Machine-learning estimates, not calculations

The indium-titanium pair (In_Zr–Ti_Zr) in monoclinic HfZrO₄ (hafnium zirconate) (space group Pc) (long-range-ordered alloy) was studied in surrogate HSE06 (remark: shallow levels aren't counted), where its (0/−1) charge transition level below the CBM equals 4.84 eV.
Y on Zr's site next to interstitial K in monoclinic ZrO2 (space group P21/c) was studied in estimated HSE06 (remark: shallow levels aren't counted), where its (+1/0) charge transition level below the CBM equals 4.86 eV.
The calcium-lithium pair (Ca_Al–Li_Al) in sapphire (aluminium oxide) was studied in ML-HSE06 (remark: shallow levels aren't counted), where its (+1/0) charge transition level below the CBM equals 7.39 eV.